Surrogate-model predictions

Ba3SnO (110) on KMgF3 (100) by ML-r2SCAN+rVV10 (remark: this method failed a lab check: work of separation) -> work of separation (WoS) 0.44 J/m^2
RuAl (110) coating on HfSi (111) by ML-r2SCAN+rVV10 (remark: this method has passed no lab check, and failed one on pairs that react) -> interfacial cleavage energy 3.67 J/m^2
Ir(111) on YB-ended YB2(11−21) (aluminium diboride structure) by ML-r2SCAN+rVV10 (remark: this method has passed no lab check, and failed one on pairs that react) -> interfacial cleavage energy 4.56 J/m^2
Ti (0001) coating on B-terminated TiB2 (0001) by ML-r2SCAN+rVV10 (remark: this method has passed no lab check, and failed one on pairs that react) -> interfacial cleavage energy 8.33 J/m^2